Machine-learning estimates, not calculations

wurtzite GaN [P63mc], lutetium replacing a gallium atom beside a Ca_Ga substitution | surrogate HSE06 (remark: shallow levels aren't counted) | location of ε(+1/0) above the valence band edge: 0.1 eV
zinc-blende GaP, Mg occupying one Ga site adjacent to one Si atom in place of a host P atom | ML-HSE06 (remark: shallow levels aren't counted) | location of ε(0/-1) above the valence band edge: 0.17 eV
InGaZnO4 [P2/m], substitutional P on the O site adjacent to a single Li atom replacing Zn, an ordered alloy | surrogate HSE06 (remark: shallow levels aren't counted) | thermodynamic 0/-1 level above the valence band: 2.48 eV
2H-WSe2, Be_W substitutional defect and one C atom in an interstitial position side by side | ML-estimated HSE06 (remark: shallow levels aren't counted) | 0/-1 level relative to the VBM: 0.67 eV